Surrogate-model predictions

[ML-r2SCAN+rVV10] P63/m Ba4Ta2O9(0001) on R-3m B6P(0001): W_sep = 0.5 J/m²
[ML-r2SCAN+rVV10] Na4OI2(001) (I4/mmm)/Ca3SnO(110) (Pm-3m): W_sep = 0.31 J/m²
[ML-r2SCAN+rVV10] Hf3Ge2(110) (P4/mbm)/SrF2(111) (Fm-3m) (remark: this method failed a lab check: work of separation): W_sep = 0.98 J/m²
[ML-r2SCAN+rVV10] LaCuO3(11-20) (R-3c)/AlNbO4(20-1) (C2/m) (remark: this method failed a lab check: work of separation): W_sep = 0.89 J/m²
[ML-r2SCAN+rVV10] PdTe(10-10) (P6_3/mmc)/ZnSb2O6(101) (P4_2/mnm) (remark: this method failed a lab check: work of separation): W_sep = 0.55 J/m²
[ML-r2SCAN+rVV10] Im-3m V(110) on P6/mmm YSi2(10-10): W_sep = 3.9 J/m²
[ML-r2SCAN+rVV10] HgCdTe2(100) (P-4m2) [zincblende (110)]/GdVO4(100) (I4_1/amd): W_sep = 0.5 J/m²
[ML-r2SCAN+rVV10] TiSe2(0001) (P-3m1)/SnSb2Te4(0001) (R-3m) (remark: this method failed a lab check: work of separation): W_sep = 0.27 J/m²
[ML-r2SCAN+rVV10] I4/mmm BaO2(001) on Immm Li2PdO2(001): W_sep = 0.91 J/m²
[ML-r2SCAN+rVV10] I4/mmm BaO2(001) on Fd-3m C(100): W_sep = 1.17 J/m²
[ML-r2SCAN+rVV10] La2O2S(0001) (P-3m1)/LiI(100) (Fm-3m): W_sep = 0.55 J/m²
[ML-r2SCAN+rVV10] Y3GaO6(110) (Cmc2_1)/Ba2ZnBi2(011) (Ibam): W_sep = 0.9 J/m²
[ML-r2SCAN+rVV10] PtCoO2(11-20) (R-3m)/Mo2GaC(10-12) (P6_3/mmc): W_sep = 2.82 J/m²
[ML-r2SCAN+rVV10] Ac(110) (Fm-3m)/LaOF(001) (P4/nmm) (remark: this method failed a lab check: work of separation): W_sep = 0.91 J/m²
[ML-r2SCAN+rVV10] NaNO3(10-14) (R-3c)/KF(100) (Fm-3m): W_sep = 0.2 J/m²
[ML-r2SCAN+rVV10] C2/m SrBi2O4(100) on I41/amd HfSiO4(100): W_sep = 0.48 J/m²
[ML-r2SCAN+rVV10] LaCu2(0001) (P6/mmm)/Sc2C(10-10) (P-3m1): W_sep = 2.56 J/m²
[ML-r2SCAN+rVV10] Sn(110) (I4_1/amd)/CaGa4O7(100) (C2/c) (remark: this method failed a lab check: work of separation): W_sep = 1.13 J/m²
[ML-r2SCAN+rVV10] IrSi(011) (Pnma)/Er(10-10) (P6_3/mmc): W_sep = 4.26 J/m²
[ML-r2SCAN+rVV10] Cd(0001) on LiF(110) (rock salt structure) (remark: this method failed a lab check: a work of adhesion's change between two substrates): W_sep = 0.41 J/m²
[ML-r2SCAN+rVV10] PtSe2(0001) (P-3m1)/Tb(0001) (P6_3/mmc): W_sep = 2.54 J/m²
[ML-r2SCAN+rVV10] Bi2GeTe4(0001) (R-3m)/MgPSe3(0001) (R-3): W_sep = 0.22 J/m²
[ML-r2SCAN+rVV10] Pt3Si(11-1) (C2/m)/NaBiO3(0001) (R-3) (remark: this method failed a lab check: work of separation): W_sep = 2.06 J/m²
[ML-r2SCAN+rVV10] NbSe2(0001) (P6_3/mmc)/BaSi2O5(100) (Pnma) (remark: this method failed a lab check: work of separation): W_sep = 0.3 J/m²
[ML-r2SCAN+rVV10] Cu3Au(111) on BaO(110) (rock salt structure) (remark: this method failed a lab check: a work of adhesion's change between two substrates): W_sep = 1.13 J/m²
[ML-r2SCAN+rVV10] NbPd3(112) (I4/mmm)/Si2N2O(100) (Cmc2_1) (remark: this method failed a lab check: work of separation): W_sep = 3.23 J/m²
[ML-r2SCAN+rVV10] LaB6(111) (Pm-3m)/Ge2ON2(100) (Cmc2_1) (remark: this method failed a lab check: work of separation): W_sep = 2.25 J/m²
[ML-r2SCAN+rVV10] Mg(10-11) (P6_3/mmc)/BeO(10-10) (P6_3mc) (remark: this method failed a lab check: work of separation): W_sep = 0.57 J/m²
[ML-r2SCAN+rVV10] Re(0001) (P6_3/mmc)/HfO2(10-1) (P2_1/c) (remark: this method failed a lab check: work of separation): W_sep = 1.77 J/m²
[ML-r2SCAN+rVV10] Zr5Te4(100) (I4/m)/CaSnF6(01-12) (R-3) (remark: this method failed a lab check: work of separation): W_sep = 0.67 J/m²
[ML-r2SCAN+rVV10] ZnSiAs2(110) (I-42d)/CaF2(110) (Fm-3m): W_sep = 0.82 J/m²
[ML-r2SCAN+rVV10] TiS3(001) (P2_1/m)/InOF(100) (Fddd): W_sep = 0.34 J/m²